Estimates, from a fitted model

For each compound: ML-estimated band gap E_g [eV]; ML-estimated Debye characteristic temperature [K]; ML-estimated bulk modulus B [GPa]; ML-estimated Young's modulus [gigapascals]
Ta₁₁(PbO₆)₅ | 3.32, 350, 157, 180
Cu2MgP2S6 | 2.58, 290, 45.7, 55
NiCGeN₂ | 1.75, 410, 71, 120
K₃Lu₂Br₉ | 5.19, 140, 15.8, 20
NdSeBrO3 | 4.36, 250, 47.7, 58
Rb₈Ce₂I₁₈O₅₃ | 2.56, 210, 25.8, 34
Mg₀.₇Cd₀.₃Te | 2.72, 180, 39.1, 34
magnesium germanium arsenide | 1.49, 300, 63, 71
Mg₂AgGaSe₄ | 2.45, 230, 53, 47
SrGeHgO₄ | 3.30, 290, 87, 90
Mn₀.₁₂TePb₀.₈₈ | 0.42, 160, 39.2, 56
KSn₂Br₅ | 3.15, 140, 15.4, 21
Mn2Fe6Mo3Se3O23 | 2.09, 360, 67, 77
Sr₂Y₂Si₄O₁₃ | 7.02, 500, 109, 140
Ag₂SiSe₀.₁S₂.₉ | 2.64, 220, 54, 42
KAl₅S₈ | 3.67, 310, 30.5, 46